Within ML-r²SCAN, a neutral O vacancy in PrNdTiNiO6 (space group P21) (remark: 4f moments left out) is found to have a change in net magnetic moment per vacancy of -0.001 μ_B.
Within ML-r²SCAN, Pd2RhNi (space group Amm2) is found to have an imaginary part of the interband dielectric function at 2 eV of 23.1.
Rb4ZnBi2 (space group R-3m) was studied in ML-r2SCAN shifted to the HSE06 gap+SOC, where its real part of the refractive index at 589 nm with the electric field perpendicular to c equals 2.61.
LiZnCoF6 (space group C2/c) was studied in ML-HSE06, where its refractive index equals 1.583.
A neutral Hf vacancy defect (Vac_{Hf}) in Hf6Cr2Mo16Pt5 (space group R-3m) was studied in ML-r²SCAN, where its change in net magnetic moment per vacancy equals 0.011 μ_B.
Within ML-r²SCAN, Mn5IrRu6Pt3N4 (space group Ima2) is found to have a transverse acoustic velocity of 3.07 km s⁻¹.
YTe4Au3I4 (space group P-42m) was studied in ML-r2SCAN and r2SCAN+rVV10, where its R (below E_g) equals 0.268.
Within ML-r²SCAN, Mg2In8Bi (space group F-43m) is found to have an imaginary relative permittivity (2nk) at 633 nm of 19.3.